an ML model of a dielectric-dependent hybrid + spin-orbit coupling predicts that β-Al1.5In0.5O3/β-In0.5Ga1.5O3 on β-In0.5Ga1.5O3(010) (remark: this method failed a lab check) has a conduction band offset of β-In0.5Ga1.5O3 with respect to β-Al1.5In0.5O3 of -1.2 eV. ML-r2SCAN+rVV10 with HSE06 band edges gives a film of BaH2(001) on SnO2(110) a valence band offset of BaH2 with respect to SnO2 of 1.5 eV. ML-DFT-r2SCAN gives melt-quenched amorphous aluminum silicon strontium oxynitride (Al0.48Si0.47Sr0.05O0.909N0.534) (remark: a learned potential made the glass) a predicted E_g including tail states of 3.4 eV. ML-HSE06 + spin-orbit coupling predicts that the AlAsSb (Sb content 93.75%)/InP interface (substrate: InAs(001)) (remark: this method failed a lab check) has a valence band offset of AlAs0.0625Sb0.9375 with respect to InP of 0.5 eV. ML-r2SCAN+rVV10 with HSE06 band edges gives a film of ScAlN2(010) [wurtzite (10-10)] on ZnSiN2(100), fit 2 a valence band offset of ScAlN2 with respect to ZnSiN2 of 0.0 eV. ML-DFT-HSE06 gives Cs2Gd4Cu4S9 in R-3m, No. 166 a predicted bandgap of 2.2 eV. ML-r2SCAN+rVV10 predicts that a (11-24)-oriented HoHCl2 surface in P6_3/mmc, No. 194 (remark: 4f levels left out) has an ionization potential of 7.1 eV. ML-r2SCAN+rVV10 with HSE06 band edges gives a film of CaSO4(001) on cubic PbTiO3(110) a valence band offset of CaSO4 with respect to PbTiO3 of -1.8 eV. ML-RPBE gives a (010)-oriented YAg5Ga7 surface in Imm2, No. 44 an E_ads(C) from RPBE of 3.3 eV. ML-r2SCAN+rVV10 with HSE06 band edges predicts that a H interstitial defect (H_i) in Bi2Te2Se in R-3m, No. 166 (at the defect's most favorable μ limit) (remark: further charges may be stable) has an E_form (E_F at midgap) of 1.5 eV. ML-DFT-r2SCAN predicts that Ca9Al6OSe2 in Cm, No. 8 has a shear modulus μ of 28 GPa. ML-DFT-r2SCAN gives Rb2AsF5 in Cmcm, No. 63 an ε_inf of 2.2.